formula & space group & case & functional & remark & result \\
\hline
a-Ge–Si–Sb–Se (8 at.% Ge, 54 at.% Si, 20 at.% Sb and 18 at.% Se) & - & - & ML-hybrid DFT (HSE06) & a learned potential made the glass & predicted bandgap without tail states 1.67 eV \\
SrCuZnMnSe$_{4}$ & R3m & - & ML-DFT (r2SCAN) & - & predicted E$_{g}$ 0.00 eV \\
Mn3Cu4IrPd5 & P4/mmm & - & ML-DFT (r2SCAN) & - & ρ(300 K) 12.3 μΩ·cm \\
Pt$_{2}$ZrSe$_{4}$ & I4$_{1}$/a & point defect $\mathrm{V_{Se}}^{0}$, Se-rich growth conditions & ML-r²SCAN+rVV10 & - & energy of formation 2.81 eV \\
Fe–Al–B metallic glass (66 at.% Fe, 9 at.% Al and 25 at.% B) & - & - & ML-DFT (r2SCAN) & a learned potential made the glass & formation energy per atom (E$_{form}$) -0.03 eV/atom \\
P-3c1 Mg4Ta2O9(0001) on C2/c ZnSiO3(100) & - & - & ML-r²SCAN+rVV10 & this method failed a lab check & W$_{sep}$ 2.44 J m⁻² \\
Ho4Bi2S3O15 & Aem2 & - & ML-GW (G0W0@r²SCAN) & 4f levels left out & predicted E$_{g}$ 4.37 eV \\
Mo(110) on Ca-ended CaTiO3(010) (orthorhombic perovskite structure) & - & - & ML-r²SCAN+rVV10 with HSE06 band edges & - & n-type SBH 0.35 eV \\
monolayer HfSe2 on Re(0001) & - & - & ML-r²SCAN+rVV10 with HSE06 band edges & this method failed a lab check & n-type SBH 0.21 eV \\
crystalline WTaC$_{2}$–a-HfO$_{2}$ interface, with 4.5 interfacial O atoms per nm² & - & - & ML-DFT (r2SCAN) & a learned potential made the glass & unrelaxed W$_{ad}$ 2.93 J m⁻² \\
a-Nb-Hf-O-N (cation ratio Nb:Hf = 95:5, N/(N+O) = 0.71) & - & - & ML-r²SCAN+rVV10 & a learned potential made the glass & formation energy per atom (E$_{form}$) -1.69 eV/atom \\
Rb3HBrCl & P21/m & - & ML-r²SCAN+rVV10 & without LO-TO splitting & top zone-centre optical mode 672 1/cm \\
ThTiMn4O8 & P21 & - & ML-HSE06, on the structure from r²SCAN+U & - & clamped-ion dielectric permittivity ε(∞) 4.44 \\
Cu$_{6}$Sn$_{39}$Ir$_{8}$ & Cmmm & - & ML-DFT (r2SCAN) & - & formation enthalpy -0.07 eV/atom \\
Ba8SrGa2 & C2/m & - & ML-DFT (r2SCAN) & - & predicted E$_{g}$ 0.00 eV \\
Mg$_{6}$Ti$_{3}$C$_{2}$O$_{7}$(10$\bar{1}$2) surface & P$\bar{3}$m1 & - & ML-DFT (r2SCAN) & - & γ$_{surf}$ 1.34 J m⁻² \\